Rough figures, taken from calculations and perturbed at random.

Approximate PBE0 puts the pair binding energy (positive if bound) for Ga_Hf^-1 + V_O^-2 -> (Ga_Hf–V_O)^-3 for a pair made of an O vacancy and a Ga dopant on a Hf site in HfZrO4 (Pc, No. 7, modeled as an ordered alloy) at 1.05 eV.
Based on approximate hybrid DFT (HSE06), the pair binding energy (positive if bound) for neutral pair from neutral constituents for a pair made of a Ti dopant on a Si site and a Ga dopant on a Si site in 4H-SiC is estimated at 0.2 eV.
The approximate dielectric-dependent hybrid with spin–orbit coupling data give the conduction band offset ΔEc (positive if lower in KNbO3) for the junction between KNbO3 and Ba0.5Sr0.5Hf0.75Ti0.25O3, pseudomorphic on Ba0.5Sr0.5Hf0.75Ti0.25O3(001) (remark: this method failed a lab check: barrier for electrons) as about 1.26 eV.
[approximate DFT (r2SCAN)] The energy barrier for three-dimensional migration for interstitial Ar diffusion in zinc blende AlAs (net charge 0) is 1.2 eV.
Using approximate r2SCAN with HSE06 band edges, we find that the hole Schottky barrier for Pt3In deposited on AlGaN2(000-1) (remark: this method failed its lab check) is about 1.2 eV.
Based on approximate r2SCAN+rVV10 with HSE06 band edges, the valence band offset ΔEv (positive if lower in PbI2) for PbI2 on GeBi2Te4 (remark: this method failed a lab check: barrier for holes) is estimated at 1.5 eV.
[approximate r2SCAN+rVV10] The ideal work of separation for a tetragonal CdZnTe2(100) [zincblende (110)]/rhombohedral TlBiTe2(10-14) junction is about 0.1 J/m².
In this work, the valence band offset ΔEv (positive if lower in GdTaO4) for Pmn21 AgCu2PS4(010) on P2/c GdTaO4(11-1) (remark: 4f levels left out) at the approximate r2SCAN+rVV10 with HSE06 band edges level is about 3.03 eV.
For reference, the approximate hybrid DFT (HSE06) transition level ε(-1/-2) measured down from the CBM for Sn on In's site next to a vacancy of Ga in InGaZnO4 (P2/m, an ordered alloy) is 1.7 eV.
The approximate DFT (r2SCAN) E_seg (relative to bulk In0.5Al0.5P) for Cd in place of Al, Ga or In at the interface of In0.5Al0.5P on In0.5Ga0.5P(001) (0.78×10¹⁴ per cm²) is -0.14 eV.
Q: What is the approximate hybrid DFT (HSE06) metastable transition level ε(0/-1) measured down from the CBM for C on N's site next to Mg on Ga's site in wurtzite GaN (P63mc)? A: about 2.4 eV.
System: triclinic In4Sn3O12(001)/rhombohedral TlErS2(0001) (remark: 4f levels left out); functional: approximate r2SCAN+rVV10 with HSE06 band edges; conduction band offset ΔEc (positive if lower in TlErS2): -2.2 eV.
For Mg on Ga's site next to interstitial Li in zinc-blende GaAs (F-43m), approximate hybrid DFT (HSE06) gives the pair binding energy (positive if bound) for neutral pair from neutral constituents as 1.78 eV.
